Estimated by a model fitted to DFT

Formula & Functional & Remark & Interface separation energy [J/m²] \\
\hline
LiTl (110)/trigonal SiO$_2$ (10$\bar{1}$0) & estimated r2SCAN+rVV10 & this method failed a lab check: work of separation & 2.4 \\
Fm-3m TbN(100) on P63/mmc Mg3BN3(10-12) & estimated r2SCAN+rVV10 & - & 1.68 \\
P-3m1 PtSe2(0001) on Pm-3n V3Si(111) & estimated r2SCAN+rVV10 & - & 2.77 \\
Sb (01$\bar{1}$5)/Ti$_2$O (0001) & estimated r2SCAN+rVV10 & - & 2.68 \\
MoGe$_2$ (101)/Ho$_2$O$_3$ (100) & estimated r2SCAN+rVV10 & this method failed a lab check: work of separation & 1.35 \\
V$_2$C (010)/Bi$_2$Te$_3$ (0001) & estimated r2SCAN+rVV10 & this method failed a lab check: work of separation & 1.64 \\
MgPd (100)/CdTe (110) & estimated r2SCAN+rVV10 & this method failed a lab check: work of separation & 1.53 \\
Pm-3m YMg(110) on P2/c YTaO4(010) & estimated r2SCAN+rVV10 & this method failed a lab check: work of separation & 1.22 \\
ScSi (001)/Fe$_2$B (001) & estimated r2SCAN+rVV10 & - & 3.25 \\
TaC (100)/InTe (110) & estimated r2SCAN+rVV10 & - & 1.1 \\
LaMg$_3$ (110)/Cr (110) & estimated r2SCAN+rVV10 & - & 2.7 \\
Co$_2$FeAl (110)/TmNiSb (110) & estimated r2SCAN+rVV10 & this method failed a lab check: work of separation & 2.82 \\
NiSb (10$\bar{1}$1)/V (111) & estimated r2SCAN+rVV10 & - & 4.14 \\
P6/mmm ThNi2(0001) on Fm-3m ErAs(100) & estimated r2SCAN+rVV10 & - & 2.44 \\
Dy (0001)/BP (111)B & estimated r2SCAN+rVV10 & this method failed a lab check: work of separation & 3.64 \\
1T'-MoTe$_2$ (001)/4H SiC (10$\bar{1}$0) & estimated r2SCAN+rVV10 & this method failed a lab check: work of separation & 0.52 \\